Approximate values from a learned model for materials that may not exist (not calculations):

Na2PbS2 [P-3m1], La_Pb defect by ML-hybrid DFT (HSE06) (remark: further charges may be stable) → ε(+/0) − Ev 2.32 eV
Ba2VN3 [Cmce], Mn on V's site by ML-hybrid DFT (HSE06) (remark: further charges may be stable) → ε(+/0) − Ev 0.93 eV
K3NbSe4 [Pnma], Ba_K defect by ML-r2SCAN+rVV10 with HSE06 band edges (remark: further charges may be stable) → ε(+/0) − Ev 2.09 eV
MgZnSn2As4 [I-4], Sb_Sn defect by ML-r2SCAN+rVV10 with HSE06 band edges (remark: further charges may be stable) → ε(+/0) − Ev 0.97 eV
Li5SbO5 [C2/m], interstitial O by ML-hybrid DFT (HSE06) (remark: further charges may be stable) → ε(+/0) − Ev 1.06 eV
Bi14O16(SeO4)5 [C2], O_i defect by ML-r2SCAN with HSE06 band edges (remark: further charges may be stable) → ε(+/0) − Ev 0.97 eV
B5C2 [C2], Cu on C's site by ML-r2SCAN with HSE06 band edges (remark: further charges may be stable) → ε(+/0) − Ev 0.95 eV
MgB2C2 [I4/mcm], B_C defect by ML-hybrid DFT (HSE06) (remark: further charges may be stable) → ε(+/0) − Ev 0.06 eV
Mg4TeSe3 [R3m], interstitial Se by ML-hybrid DFT (HSE06) (remark: further charges may be stable) → ε(+/0) − Ev 0.18 eV
CsNaTe [P4/nmm], I on Te's site by ML-DD-RSH-CAM (remark: further charges may be stable) → ε(+/0) − Ev 3.63 eV
Ca2BeZn3P4 [P21/m], Sm_Ca defect by ML-r2SCAN with HSE06 band edges (remark: further charges may be stable; 4f levels left out) → ε(+/0) − Ev 1.31 eV
C21H16NOP [P-1], C_P defect by ML-r2SCAN with HSE06 band edges (remark: further charges may be stable) → ε(+/0) − Ev 0.54 eV
Ba2Zr7O16 [R-3], Cl_O defect by ML-hybrid DFT (HSE06) (remark: further charges may be stable) → ε(+/0) − Ev 4.77 eV
InS [Pbca], Li_i defect by ML-r2SCAN with HSE06 band edges (remark: further charges may be stable) → ε(+/0) − Ev 2.14 eV
ZnIn2TeSe3 [P1], Al_Zn defect by ML-hybrid DFT (HSE06) (remark: further charges may be stable) → ε(+/0) − Ev 1.67 eV
Sr3(AsO4)2 [R-3m], O_i defect by ML-hybrid DFT (HSE06) (remark: further charges may be stable) → ε(+/0) − Ev 1.47 eV
TiSnO3 [P21/m], W_i defect by ML-r2SCAN+rVV10 with HSE06 band edges (remark: further charges may be stable) → ε(+/0) − Ev 2.08 eV
MgHg2S3 [Cmc21], Pb_i defect by ML-r2SCAN+rVV10 with HSE06 band edges (remark: further charges may be stable) → ε(+/0) − Ev 1.53 eV
BaPd2S3 [P41212], S_Pd defect by ML-r2SCAN with HSE06 band edges (remark: further charges may be stable) → ε(+/0) − Ev 0.48 eV
Ca5Si2N6 [C2/m], Fe_Ca defect by ML-hybrid DFT (HSE06) (remark: further charges may be stable) → ε(+/0) − Ev 1.35 eV
Rb2(Se6HLa4Re2)2(Se6H2La4Re2)·6H2O [P-1], Vac_Se defect by ML-r2SCAN+rVV10 with HSE06 band edges (remark: further charges may be stable) → ε(+/0) − Ev 1.02 eV
Sc2S3 [C2/m], Zr on Sc's site by ML-hybrid DFT (HSE06) (remark: further charges may be stable) → ε(+/0) − Ev 1.89 eV
Ba2NdSbO6 [Fm-3m], Al_O defect by ML-hybrid DFT (HSE06) (remark: further charges may be stable; 4f levels left out) → ε(+/0) − Ev 3.38 eV
Mg3Cd4S7 [P63], Al_Mg defect by ML-hybrid DFT (HSE06) (remark: further charges may be stable) → ε(+/0) − Ev 3.03 eV
ordered Hg0.5Cd0.5Te [P-4m2], Eu_Cd defect by ML-DD-RSH-CAM (remark: further charges may be stable) → ε(+/0) − Ev 0.13 eV
BeTe [P63mc], Ir_Be defect by ML-r2SCAN with HSE06 band edges (remark: further charges may be stable) → ε(+/0) − Ev 0.37 eV
Be2CdIn3As3S3 [P-3m1], F_S defect by ML-hybrid DFT (HSE06) (remark: further charges may be stable) → ε(+/0) − Ev 0.80 eV
CaAl2Te4 [P4/nbm], Nd_Ca defect by ML-hybrid DFT (HSE06) (remark: further charges may be stable; 4f levels left out) → ε(+/0) − Ev 1.96 eV
SrLaMgTaO6 [Pc], Li_Sr defect by ML-hybrid DFT (HSE06) (remark: further charges may be stable) → ε(+/0) − Ev 0.69 eV
palladium selenite [C2/m], Pd-site Er by ML-r2SCAN+rVV10 with HSE06 band edges (remark: further charges may be stable; 4f levels left out) → ε(+/0) − Ev 1.53 eV
GeO2 [P42/mnm], H_i defect by ML-hybrid DFT (HSE06) (remark: further charges may be stable) → ε(+/0) − Ev 3.75 eV
Ge(SO3)2 [P21/c], N on O's site by ML-hybrid DFT (HSE06) (remark: further charges may be stable) → ε(+/0) − Ev 1.50 eV